ML-r2SCAN with HSE06 band edges predicts that Ni on Ga's site in Ga2O3 in C2/m (in the growth that favours it most) (remark: further charges may be stable) has a formation energy with Fermi level in mid gap of 1.0 eV.